ML-r2SCAN+rVV10 gives the Hf3Ge2(111) (P4/mbm)/MoSi2(101) (I4/mmm) interface (remark: this method failed a lab check) an interface separation energy of 3.5 J/m².

ML-r2SCAN+rVV10 predicts that a-Y37.2Al2.8O60 (remark: a learned potential made the glass) has a density of 5.0 g cm⁻³.